Predictions of a model fitted to DFT for possibly hypothetical materials (not calculations).

| formula | functional | remark | ideal work of separation [J/m^2] |
|---|---|---|---|
| tetragonal Sn (100)/hexagonal V<sub>2</sub>AlC (0001) interface | ML-r2SCAN+rVV10 | this method failed a lab check | 3.37 |
| orthorhombic MoO<sub>3</sub> (100)/rhombohedral AlF<sub>3</sub> (10-14) interface | ML-r2SCAN+rVV10 | this method failed a lab check | 0.41 |
| cubic SrO (100)/monoclinic Cu<sub>2</sub>SnS<sub>3</sub> (010) interface | ML-r2SCAN+rVV10 | this method failed a lab check | 0.78 |
| cubic Ca (111)/SiO<sub>2</sub> (001) [P4<sub>1</sub>2<sub>1</sub>2] interface | ML-r2SCAN+rVV10 | this method failed a lab check | 3.16 |
| cubic Mg<sub>2</sub>Si (111)/tetragonal LaCuOSe (102) interface, lattice match 3 | ML-r2SCAN+rVV10 | this method failed a lab check | 0.99 |
| cubic PrHg (110)/cubic Ba<sub>3</sub>SnO (110) interface | ML-r2SCAN+rVV10 | this method failed a lab check | 0.88 |
| F-43m ZnTe(110) on I-4 ZnGa2Te4(100) | ML-r2SCAN+rVV10 | this method failed a lab check | 0.24 |
| hexagonal AuSn (0001)/orthorhombic Ca<sub>2</sub>SiO<sub>4</sub> (010) interface | ML-r2SCAN+rVV10 | this method failed a lab check | 0.90 |
| Fm-3m Pd(100) on Pca21 HfO2(100) | ML-r2SCAN+rVV10 | this method failed a lab check | 1.52 |
| tetragonal BiOBr (001)/rhombohedral Bi<sub>2</sub>Te<sub>2</sub>S (0001) interface | ML-r2SCAN+rVV10 | this method failed a lab check | 0.24 |
| hexagonal GaN (11-20)/orthorhombic MgB<sub>7</sub> (011) interface | ML-r2SCAN+rVV10 | this method failed a lab check | 2.40 |
| cubic CdSe (110)/monoclinic InNbO<sub>4</sub> (010) interface | ML-r2SCAN+rVV10 | this method failed a lab check | 0.55 |
| P63/mmc Dy(0001) on Cmcm ZrTe5(010) | ML-r2SCAN+rVV10 | this method failed a lab check | 2.07 |
| orthorhombic Sr<sub>2</sub>PdO<sub>3</sub> (001)/orthorhombic BeSiN<sub>2</sub> (100) interface | ML-r2SCAN+rVV10 | this method failed a lab check | 1.74 |
| orthorhombic TaB (001)/tetragonal LuVO<sub>4</sub> (100) interface | ML-r2SCAN+rVV10 | this method failed a lab check | 1.81 |
| cubic CoSi (100)/tetragonal BaNb<sub>4</sub>O<sub>6</sub> (001) interface | ML-r2SCAN+rVV10 | this method failed a lab check | 1.74 |
| TiSi<sub>2</sub> (001) [Fddd]/hexagonal YB<sub>2</sub> (10-11) interface | ML-r2SCAN+rVV10 | this method failed a lab check | 2.77 |
| I41md NbP(001) on R3m GeTe(11-20) | ML-r2SCAN+rVV10 | this method failed a lab check | 2.88 |
| hexagonal YSi<sub>2</sub> (10-10)/hexagonal ThIr<sub>5</sub> (11-21) interface | ML-r2SCAN+rVV10 | this method failed a lab check | 4.65 |
| hexagonal YSi<sub>2</sub> (10-10)/tetragonal Ba<sub>2</sub>OTe (001) interface | ML-r2SCAN+rVV10 | this method failed a lab check | 0.49 |
| tetragonal In (101)/tetragonal AgInTe<sub>2</sub> (001) interface | ML-r2SCAN+rVV10 | this method failed a lab check | 0.80 |
| R-3m Sb(01-15) on I4/mmm MoSi2(001) | ML-r2SCAN+rVV10 | this method failed a lab check | 1.24 |
| cubic GaAs (110)/monoclinic ScTaO<sub>4</sub> (010) interface | ML-r2SCAN+rVV10 | this method failed a lab check | 0.46 |
| cubic Pd (111)/rhombohedral AgScO<sub>2</sub> (0001) interface | ML-r2SCAN+rVV10 | this method failed a lab check | 1.77 |